Note: every value here is a machine-learned estimate of the named method's result; none was calculated or measured. Some random noise has been added.

For the interstitial binding energy (relative to the existing neutral cluster and a distant neutral interstitial, positive if bound) for the Cu interstitial attached to the Sb3V complex in germanium, the ML-estimated HSE06 value is 2.45 eV.
Density functional theory with ML-estimated HSE06 puts the defect-pair binding energy for the nearest-neighbour pair of In substituting for Si and the Au_Si substitutional defect in Si (remark: all defects neutral) at 0.8 eV.
System: SiGe, ordered as zinc blende (the real alloy is random) containing Sc substituting for Si and W at an interstitial site as nearest neighbours (remark: all defects neutral); functional: ML-estimated HSE06; binding energy: about 2.00 eV.
In this work, the binding energy for the Ag_Si substitutional defect immediately neighbouring the V_Ge defect in SiGe, ordered as zinc blende (the real alloy is random) (remark: all defects neutral) at the ML-estimated HSE06 level is 1.51 eV.
With ML-estimated HSE06, the pair dissociation energy (energy needed to split the neutral pair into isolated neutral defects) for the nearest-neighbour pair of an interstitial N atom and one Sn atom in place of a host Ge atom in SiGe is about 0.3 eV.
System: La on a host lattice site next to the Co_Si substitutional defect in silicon; functional: ML-estimated HSE06; pair dissociation energy (energy needed to split the neutral pair into isolated neutral defects): 1.65 eV.
If you need the pairing energy (isolated neutral defects minus neutral pair, positive if bound) for an interstitial Sc atom with Ni substituting for Si as its nearest neighbour in SiGe, ordered as zinc blende (the real alloy is random), ML-estimated HSE06 gives 2.26 eV.
In this work, the interstitial trapping energy (energy before capture minus energy after, neutral charge states throughout) for H at an interstitial site held at the TeV complex in silicon at the ML-estimated HSE06 level is 2.68 eV.
Turning to SiGe, ordered as zinc blende (the real alloy is random) with Ta occupying one Si site sitting right next to H substituting for Ge, the ML-estimated HSE06 binding energy (energy released when two neutral defects form a neutral pair) amounts to 3.41 eV.
The ML-estimated HSE06 number for the stepwise interstitial binding energy of the defect in germanium made by adding an interstitial Ru atom to a cluster of one Sn substituted next to a vacancy (remark: all defects neutral) is about 3.4 eV.
Q: What is the ML-estimated HSE06 neutral-pair binding energy for the H_i defect adjacent to an interstitial H atom in SiGe, ordered as zinc blende (the real alloy is random)? A: 2.1 eV.
Result for the nearest-neighbour pair of substitutional Ru on the Si site and a single vanadium interstitial in SiGe, ML-estimated HSE06 level, neutral-state binding energy: 1.8 eV.
As for Cu at an interstitial site and the C_Si substitutional defect side by side in SiGe, ordered as zinc blende (the real alloy is random), the pair binding energy (energy of the isolated neutral defects minus that of the neutral pair) with ML-estimated HSE06 comes out at -0.15 eV.
Based on ML-estimated HSE06, the neutral binding energy (referenced to the two isolated neutral defects, positive if pairing is favoured) for Nb on the Ge sublattice directly beside the Fe_i defect in SiGe, ordered as zinc blende (the real alloy is random) is estimated at 1.6 eV.
Q: What is the ML-estimated HSE06 total binding energy (neutral cluster relative to all its separate neutral parts, positive if bound) for a complex of one vacancy and two C and two S on adjoining lattice sites in germanium? A: about 5.4 eV.
Result for silicon with substitutional Pt sitting right next to Na at an interstitial site, ML-estimated HSE06 level, pair binding energy (energy of the isolated neutral defects minus that of the neutral pair): 1.5 eV.
The ML-estimated HSE06 prediction for the overall binding energy of the GeB3V complex in silicon (remark: all defects neutral) is about 2.4 eV.
For an interstitial Cl atom held at a vacancy whose nearest neighbours include two In in Ge, we find the ML-estimated HSE06 incremental binding energy (separate cluster and interstitial minus the combined complex, all neutral) to be 2.9 eV.
